Machine-learning estimates, not calculations

## cubic PdCu<sub>3</sub>(111) on top of hexagonal Co(0001)
ML-predicted r2SCAN+rVV10 results
work of separation (WoS): 3.47 J m⁻²

## rhombohedral Pd<sub>20</sub>Te<sub>7</sub>(11-20) on top of orthorhombic ZrGe(001)
ML-predicted r2SCAN+rVV10 results
work of separation (WoS): 2.72 J m⁻²

## orthorhombic Au<sub>2</sub>O<sub>3</sub>(010) on top of rhombohedral CaPtF<sub>6</sub>(01-12)
ML-predicted r2SCAN+rVV10 results
work of separation (WoS): 0.88 J m⁻²

## tetragonal RuO<sub>2</sub>(101) on top of cubic ErSb(100)
ML-predicted r2SCAN+rVV10 results
work of separation (WoS): 1.96 J m⁻²

## orthorhombic CdP<sub>2</sub>(110) on top of trigonal GeO<sub>2</sub>(10-10)
ML-predicted r2SCAN+rVV10 results
work of separation (WoS): 1.6 J m⁻²

## I4/mmm Hf3Te2(001) on P-6m2 TaN(10-11)
ML-predicted r2SCAN+rVV10 results
work of separation (WoS): 1.67 J m⁻²

## rhombohedral RbLaO<sub>2</sub>(10-14) on top of cubic Na<sub>3</sub>OCl(110)
ML-predicted r2SCAN+rVV10 results
work of separation (WoS): 0.76 J m⁻²

## R-3c TeO3(0001) on P42/mnm MnF2(100)
ML-predicted r2SCAN+rVV10 results
work of separation (WoS): 0.91 J m⁻²